| compound | symmetry | theory | size of hydrostatic d [pC/N] |
|---|---|---|---|
| Ba5 In6 O14 | Cmc2₁, orthorhombic | ML-r²SCAN and HSE06 | 0.66 |
| Gd1 Na1 O6 W1 Zn1 | P2₁, monoclinic | ML-r²SCAN and HSE06 | 4.35 |